Machine-learning estimates, not calculations

At the ML-estimated hybrid DFT (HSE06) level, Co at an interstitial site next to a S atom occupying an O lattice site in cubic In2O3 shows a binding energy (positive if they attract) (S_O(0) + Co_i(+1) → S_O–Co_i(+1)) of 0.06 eV.
At the ML-estimated hybrid DFT (HSE06) level, Cu at an interstitial site next to a Nb atom occupying a B lattice site in cubic BAs (F-43m) shows a binding energy (positive if they attract) (Nb_B(0) + Cu_i(+1) → Nb_B–Cu_i(+1)) of 0.66 eV.
At the estimated hybrid DFT (HSE06) level, substitutional Te next to substitutional Cl in Ge-I shows a binding energy (positive if they attract) (Cl_Ge(-1) + Te_Ge(+2) + 2 e⁻ → Cl_Ge–Te_Ge(-1)) of 1.97 eV.
According to ML-estimated hybrid DFT (HSE06), a Zr atom occupying a B lattice site next to a Mg atom occupying a B lattice site in h-BN (P63/mmc) has a binding energy (positive if they attract) (Mg_B(0) + Zr_B(+1) → Mg_B–Zr_B(+1)) of 1.12 eV.